compound, space group, functional, electron effective mass [m_0]
Be3Al4O9, P-1, ML-DFT (r2SCAN), 0.46
K2S9, P-1, ML-r²SCAN+rVV10, 2.02
CuInGaO4, Cc, ML-DFT (r2SCAN), 2.30
Cr(SbO4)F, "P-1, triclinic", ML-r²SCAN+U, 3.3
KCd3N7·4H2O, "P21/m, monoclinic", ML-r²SCAN+rVV10, 0.70
NaTiCuF7, "P21/c, monoclinic", ML-DFT (r2SCAN), 31
Ni3HfO5, Pmma, ML-r²SCAN+U, 1.93
Ba3Li6Zn2Ge3Te3Se11, "P-1, triclinic", ML-r²SCAN+rVV10, 0.72
LaGd4Al3Te4O8, I4mm, ML-DFT (r2SCAN), 2.26
MgNiF6, P-31c, ML-r²SCAN+U, 10.9
Tl2Ga4PbO10, "P1, triclinic", ML-DFT (r2SCAN), 1.08
MnAl2I2Cl6, "C2/m, monoclinic", ML-r²SCAN+U+rVV10, 9.7
Tl2HgSe4, P21/c, ML-r²SCAN+rVV10, 0.188
Cu2Co2O7, "Fdd2, orthorhombic", ML-r²SCAN+U, 2.14
C12H18Br4, "P-1, triclinic", ML-r²SCAN+rVV10, 3.1
Pd4SCl8O3, P-1, ML-r²SCAN+rVV10, 3.5
Rb5AgO2Te, "P4/mmm, tetragonal", ML-r²SCAN+rVV10, 0.91
BaSnN2, "I-42d, tetragonal", ML-DFT (r2SCAN), 0.244
C20H18N2O8, "P-1, triclinic", ML-r²SCAN+rVV10, 6.4
LiGaCO4, "P4122, tetragonal", ML-HSE06 with spin-orbit coupling where it matters, 0.56
Bi2Sn2O7, Fd-3m, ML-DFT (r2SCAN), 0.67
Tl2ThInCl6, "R3, rhombohedral", ML-r²SCAN+rVV10, 2.71
Ba13EuAs3F19, "R3m, rhombohedral", ML-DFT (r2SCAN), 0.68
GdNi3O6, "P21/c, monoclinic", ML-r²SCAN+U, 2.58